Estimated by a model fitted to DFT

compound	symmetry	system	theory	remark	result
hexagonal lanthanum oxide	P$\bar{3}$m1	(Va$_\text{O}$ + In$_\text{La}$) complex	ML-estimated hybrid DFT (HSE06)	shallow levels aren't counted	(0/2-) CTL above the VBM 4.71 eV
rock-salt magnesium oxide	-	(C$_\text{i}$ + Cl$_\text{O}$) complex	ML-estimated hybrid DFT (HSE06)	shallow levels aren't counted	(5+/3+) CTL above the VBM 1.12 eV
zinc-blende ZnSe	F$\bar{4}$3m	(C$_\text{i}$ + In$_\text{Zn}$) complex	ML-estimated hybrid DFT (HSE06)	shallow levels aren't counted	(2+/+) CTL above the VBM 0.2 eV
c-silicon	-	pair made of vanadium at an interstitial site and chlorine at an interstitial site	ML-hybrid DFT (HSE06)	shallow levels aren't counted	(+/0) CTL above the VBM 0.73 eV
4H-silicon carbide	-	(N$_\text{i}$ + Sn$_\text{Si}$) complex	ML-estimated hybrid DFT (HSE06)	shallow levels aren't counted	(2+/+) CTL above the VBM 0.13 eV
alpha-alumina	R$\bar{3}$c	(Sc$_\text{Al}$ + Ga$_\text{Al}$) complex	surrogate hybrid DFT (HSE06)	shallow levels aren't counted	(0/2-) CTL above the VBM 7.22 eV
wurtzite aluminum nitride	-	(Mn$_\text{Al}$ + Ge$_\text{Al}$) complex	estimated hybrid DFT (HSE06)	shallow levels aren't counted	(3+/2+) CTL above the VBM 0.08 eV
2H-tungsten diselenide	-	(Sr$_\text{W}$ + Lu$_\text{W}$) complex	estimated hybrid DFT (HSE06)	shallow levels aren't counted	(2-/3-) CTL above the VBM 1.4 eV